Rb₂ThO₃ [C2/m] was studied in ML-r2SCAN shifted to the HSE06 gap, where its η_max of an ideal 0.5 μm thick solar cell (direct transitions only) equals 0.0 %.
Within ML-r2SCAN, Ni₃GaAl₂ [P4/mmm] is found to have a visible transmittance T_vis at a film thickness of 10 nm of 41.0 %.